Machine-learning estimates, not calculations

orthorhombic SnS(100) covered by hexagonal Nb5N6(0001) by ML-estimated r2SCAN+rVV10 (remark: this method failed a lab check: work of separation) -> separation work 1.75 J/m2
SiC(100) [F-43m] covered by B2 YAg(111) by ML-estimated r2SCAN+rVV10 (remark: this method failed a lab check: work of separation) -> separation work 3.95 J/m2
tetragonal Sn(100) covered by orthorhombic FeAl6(001) by ML-estimated r2SCAN+rVV10 -> separation work 1.61 J/m2
rhombohedral MgAl2Se4(0001) covered by cubic Ge(100) by ML-estimated r2SCAN+rVV10 -> separation work 0.26 J/m2
F-43m YNiBi(100) on P4mm BaTiO3(100) by ML-estimated r2SCAN+rVV10 -> separation work 1.67 J/m2
P-3m1 Ag2F(10-10) on C2/c SrGa4O7(100) by ML-estimated r2SCAN+rVV10 (remark: this method failed a lab check: work of separation) -> separation work 1.41 J/m2
orthorhombic Rh2S3(001) covered by bcc Mo(110) by ML-estimated r2SCAN+rVV10 (remark: this method failed a lab check: work of separation) -> separation work 3.33 J/m2
orthorhombic Ag3Sn(021) covered by rutile RuO2(100) by ML-estimated r2SCAN+rVV10 -> separation work 1.34 J/m2
tetragonal Ti2N(111) covered by hexagonal Pt2Ge(10-10) by ML-estimated r2SCAN+rVV10 -> separation work 4.37 J/m2
rhombohedral Sr2NI(10-14) covered by zinc-blende AlSb(110) by ML-estimated r2SCAN+rVV10 -> separation work 0.68 J/m2
mullite-type Bi2Al4O9(100) covered by cubic YPd3(110) by ML-estimated r2SCAN+rVV10 (remark: this method failed a lab check: work of separation) -> separation work 2.44 J/m2
monoclinic ScNbO4(110) covered by cubic LaNi2(110) by ML-estimated r2SCAN+rVV10 (remark: this method failed a lab check: work of separation) -> separation work 1.9 J/m2
hexagonal CuAlO2(10-10) covered by marcasite-type CuSe2(101) by ML-estimated r2SCAN+rVV10 (remark: this method failed a lab check: work of separation) -> separation work 0.4 J/m2
antifluorite K2Te(111) covered by hexagonal Pm(0001) by ML-estimated r2SCAN+rVV10 (remark: this method failed a lab check: work of separation) -> separation work 0.53 J/m2
B2 ErMg(111) covered by D03 Fe3Al(111) by ML-estimated r2SCAN+rVV10 -> separation work 3.01 J/m2
bcc K(110) covered by tetragonal TiAl3(112) by ML-estimated r2SCAN+rVV10 -> separation work 0.84 J/m2
Pd(001) in contact with SnO(001) by ML-estimated r2SCAN+rVV10 (remark: this method failed a lab check: a work of adhesion's change between two substrates) -> ideal work of separation (W_sep) 2.28 J/m2
P4/mmm TaRu(110) on Fm-3m PbSe(100) by ML-estimated r2SCAN+rVV10 (remark: this method failed a lab check: work of separation) -> separation work 2.14 J/m2
orthorhombic Mo2C(010) covered by cubic Fe(110) by ML-estimated r2SCAN+rVV10 -> separation work 4.56 J/m2
rock-salt NdSb(100) covered by hexagonal YB2(10-11) by ML-estimated r2SCAN+rVV10 -> separation work 1.43 J/m2
P-3m1 Sb2Te(0001) on P4/mmm MnAl(001) by ML-estimated r2SCAN+rVV10 -> separation work 1.67 J/m2
Pm-3m YbHg(110) on Fd-3m HfW2(111) by ML-estimated r2SCAN+rVV10 -> separation work 2.99 J/m2
Fm-3m Ni(111) on C2/m CuAl(11-2) by ML-estimated r2SCAN+rVV10 -> separation work 3.71 J/m2
cubic LiBr(110) covered by orthorhombic SrSn(001) by ML-estimated r2SCAN+rVV10 (remark: this method failed a lab check: work of separation) -> separation work 0.41 J/m2